# Approximate values from a learned model for materials that may not exist

Crystal; Symmetry; System; Theory; ΔEf [eV]
Cu1 Si1 V1; Pnma, orthorhombic; neutral Cu vacancy defect (Va_Cu), copper chemical potential at its upper limit; ML-r2SCAN; 0.98